Cl1 Cu2 P1 Se4 (I4̄2m), (112) slab
functional: ML-RPBE
energy of hydrogen adsorption with the revised Perdew–Burke–Ernzerhof (RPBE) functional: -0.25 eV

B1 Be2 F10 In1 (P3)
functional: ML-r²SCAN and r²SCAN+rVV10
static εr: 4.35

amorphous Al₂O₃–PtZr interface, interfacial oxygen 2 nm⁻²
functional: ML-r2SCAN meta-GGA
remark: a learned potential made the glass
unrelaxed Wad: 3.18 J m⁻²

amorphous SiO₂–HfO₂ dielectric stack incorporating a layer of Sn–Te–O with cation fractions of 50% Sn and 50% Te
functional: ML-r2SCAN meta-GGA
remark: a learned potential made the glass; this method failed a lab check; the HfO2 is largely crystalline
shift in threshold voltage: -0.415 V

a-As₀.₁₂Te₀.₇₂Se₀.₁₆
functional: ML-r²SCAN with HSE06's shift
remark: a learned potential made the glass; this method failed a lab check
estimated Tauc gap: 0.60 eV

a-Ta₀.₇₁Hf₀.₁₅Sr₀.₁₄O₂.₂₁₅
functional: ML-r²SCAN+rVV10
remark: a learned potential made the glass
material density: 7.54 g/cm³

β-In0.25Ga1.75O3/β-AlIn0.5Ga0.5O3 on β-Al0.5In0.5GaO3(001)
functional: an ML model of a dielectric-dependent hybrid + spin-orbit coupling
remark: this method failed a lab check
barrier height for holes going from β-In₀.₂₅Ga₁.₇₅O₃ to β-AlIn₀.₅Ga₀.₅O₃: 0.07 eV

At8 Sn3 Sr1 (Pbca)
functional: ML-r²SCAN+rVV10
estimated electronic band gap: 1.73 eV

Zn₀.₅₆₂₅Cd₀.₂₅Mg₀.₁₈₇₅Te/In₀.₉₃₇₅Al₀.₀₆₂₅As₀.₉₃₇₅Sb₀.₀₆₂₅ heterostructure grown on GaSb(110)
functional: ML-HSE06 + spin-orbit coupling
remark: this method failed a lab check
barrier height for holes going from Zn₀.₅₆₂₅Cd₀.₂₅Mg₀.₁₈₇₅Te to In₀.₉₃₇₅Al₀.₀₆₂₅As₀.₉₃₇₅Sb₀.₀₆₂₅: -0.17 eV

Bi4 Hf1 Pt2 Sc1 Y1 Zr1 (I2₁2₁2₁)
functional: ML-r2SCAN meta-GGA
estimated electronic band gap: 0.59 eV

Bi2 Sb1 Sn4 (P3̄1m)
functional: ML-r2SCAN meta-GGA
estimated electronic band gap: 0.00 eV

platinum (Pt) (P6₃/mmc), dilute F impurity
functional: ML-r2SCAN meta-GGA
ΔH_sol (elemental solute reference): 0.80 eV